These notes report only estimates from a machine-learned model of what the named methods would give, not calculations or measurements. Some random noise has been added.

Based on ML-estimated r2SCAN, the work of separation after relaxation for Hf-ended SrHfO3(101) (orthorhombic perovskite structure) covered first with 1.1e15 N atoms per square centimetre and then with RuAl(110) (remark: not checked against measurements) is estimated at 0.8 J/m2.
Result for substitutional C on the Ti site and Ta occupying one Ti site on neighbouring sites in tetragonal SrTiO3, ML-estimated HSE06 level, neutral-pair binding energy: about 0.2 eV.
ML-estimated HSE06 puts the binding energy (separated minus paired, all defects neutral) for the C interstitial and the Fe-on-Si substitution on neighbouring sites in silicon at 2.5 eV.
Question: For one Ni atom in an interstitial position directly beside Fe at a site normally held by Hf in monoclinic HfO2, what is the pair binding energy (energy of the isolated neutral defects minus that of the neutral pair) in ML-estimated HSE06? Answer: 5.37 eV.
The interfacial dopant segregation energy that ML-estimated r2SCAN assigns to Se substituting for Ge at the Ge(001) face beneath a layer of TiN (remark: an idealized interface) is -3.27 eV.
The ML-estimated HSE06 number for the binding energy (energy released when two neutral defects form a neutral pair) of a single Se atom replacing O directly beside the Y-on-Al substitution in Al2O3 (C2/m) is -0.32 eV.
The table lists the ML-estimated r2SCAN best-site segregation energy (interface minus semiconductor interior) for the Ni2B/Si(001) interface with the Sb-on-Si substitution (remark: an idealized interface) as -0.31 eV.
For the interstitial trapping energy (energy before capture minus energy after, neutral charge states throughout) of one Sc atom in an interstitial position held at the vacancy-dopant cluster NV in Si, ML-estimated HSE06 yields about 4.1 eV.
For a defect pair in SiGe with interstitial Nb next to an extra Zr atom between lattice sites, ML-estimated HSE06 gives the pairing energy (isolated neutral defects minus neutral pair, positive if bound) as 1.5 eV.
The ML-estimated HSE06 value of the complex binding energy (sum of the two neutral formation energies minus that of the neutral pair) for the first-neighbour pair formed by the Sb-on-Si substitution and B at an interstitial site in SiGe, ordered as zinc blende (the real alloy is random) is 0.54 eV.
[ML-estimated HSE06] The total binding energy (fully separated minus clustered, neutral charge states throughout) for the InTe3V cluster in silicon is 10.0 eV.
When Y occupying one Zn site and Y at a site normally held by Zn in adjacent positions in the zinc-blende ZnTe lattice is treated with ML-estimated HSE06, the pairing energy (isolated neutral defects minus neutral pair, positive if bound) is 0.3 eV.
This section concerns an interstitial Ta atom placed at the TiRh3-on-SiGe(110) interface (remark: an idealized interface), whose segregation energy (negative when the best interface site is more stable than a site inside the semiconductor) in ML-estimated r2SCAN is -1.8 eV.
We consider Au(111) in contact with corundum-type Ga2O3(11-20) across an interface containing an amount of F equivalent to 1/3 ML (remark: not checked against measurements), for which the ML-estimated r2SCAN work of separation is about 0.87 J/m².
